Estimates for ideal, clean interfaces

{"formula": "orthorhombic ZrSi(010)/rhombohedral RbSmO2(10-14)", "xc": "ML-predicted r²SCAN+rVV10", "remark": "this method failed a lab check: work of separation", "work of separation [J/m²]": 1.05}
{"formula": "orthorhombic ScGe(111)/WC-type ZrTe(10-10)", "xc": "ML-predicted r²SCAN+rVV10", "work of separation [J/m²]": 0.78}
{"formula": "orthorhombic SrNbO3(010)/L10 MnPt(001)", "xc": "ML-predicted r²SCAN+rVV10", "work of separation [J/m²]": 3.35}
{"formula": "C2/m Ga2O3(100) on Pnnm FeP2(010)", "xc": "ML-predicted r²SCAN+rVV10", "work of separation [J/m²]": 0.75}
{"formula": "orthorhombic CuTe(001)/tetragonal TaP(001)", "xc": "ML-predicted r²SCAN+rVV10", "work of separation [J/m²]": 2.35}
{"formula": "cubic V3Sb(100)/tetragonal TaP(001)", "xc": "ML-predicted r²SCAN+rVV10", "work of separation [J/m²]": 5.38}
{"formula": "tetragonal LaCuOSe(102)/δ-UO3(110)", "xc": "ML-predicted r²SCAN+rVV10", "work of separation [J/m²]": 0.92}
{"formula": "Cu(111)–orthorhombic perovskite-structured CaTiO3(001) interface", "xc": "ML-predicted r²SCAN+rVV10", "remark": "this method failed a lab check: a work of adhesion's change between two substrates", "work of separation [J/m²]": 0.92}
{"formula": "hexagonal Co(0001)/cubic YPd3(100)", "xc": "ML-predicted r²SCAN+rVV10", "work of separation [J/m²]": 3.22}
{"formula": "Y(0001)–B-terminated CuAl2-structured W2B(001) interface", "xc": "ML-predicted r²SCAN+rVV10", "remark": "this method has passed no lab check, and failed one on pairs that react", "work of separation [J/m²]": 3.51}
{"formula": "hexagonal Zn(10-10)/orthorhombic BaI2(101)", "xc": "ML-predicted r²SCAN+rVV10", "remark": "this method failed a lab check: work of separation", "work of separation [J/m²]": 0.27}
{"formula": "tetragonal InBi(001)/orthorhombic Ir2Si(100)", "xc": "ML-predicted r²SCAN+rVV10", "work of separation [J/m²]": 2.55}
{"formula": "bcc Nb(110)/cubic Ir(111)", "xc": "ML-predicted r²SCAN+rVV10", "work of separation [J/m²]": 5.89}
{"formula": "FeB-type ZrGe(110)/cubic GaAs(110)", "xc": "ML-predicted r²SCAN+rVV10", "remark": "this method failed a lab check: work of separation", "work of separation [J/m²]": 1.47}
{"formula": "cubic HoTl(110)/PuBr3-type DyCl3(001)", "xc": "ML-predicted r²SCAN+rVV10", "remark": "this method failed a lab check: work of separation", "work of separation [J/m²]": 1.02}
{"formula": "Cmce Ga(111) on Ama2 Sr2GeSe4(100)", "xc": "ML-predicted r²SCAN+rVV10", "remark": "this method failed a lab check: work of separation", "work of separation [J/m²]": 0.64}
{"formula": "P63/mmc La(0001) on R-3m Y2C(0001)", "xc": "ML-predicted r²SCAN+rVV10", "work of separation [J/m²]": 1.85}
{"formula": "cubic Pd3Sn(111)/hexagonal Pt2Ge(11-21)", "xc": "ML-predicted r²SCAN+rVV10", "work of separation [J/m²]": 2.81}
{"formula": "Pm-3n V3Sn(111) on R-3m KErS2(0001)", "xc": "ML-predicted r²SCAN+rVV10", "remark": "this method failed a lab check: work of separation", "work of separation [J/m²]": 0.43}
{"formula": "hexagonal Hf(0001)/cubic Si(110)", "xc": "ML-predicted r²SCAN+rVV10", "remark": "this method failed a lab check: work of separation", "work of separation [J/m²]": 3.68}
{"formula": "P6/mmm TaB2(10-11) on Im-3m Na(100)", "xc": "ML-predicted r²SCAN+rVV10", "work of separation [J/m²]": 1.04}
{"formula": "rhombohedral Sb(0001)/fcc Pt(100)", "xc": "ML-predicted r²SCAN+rVV10", "work of separation [J/m²]": 2.55}
{"formula": "Mo(110) on Ti-ended Ti2GaC(0001) (211 MAX structure)", "xc": "ML-predicted r²SCAN+rVV10", "remark": "this method has passed no lab check, and failed one on pairs that react", "work of separation [J/m²]": 5}
{"formula": "orthorhombic BaI2(101)/orthorhombic Sr3GeO(100)", "xc": "ML-predicted r²SCAN+rVV10", "work of separation [J/m²]": 0.76}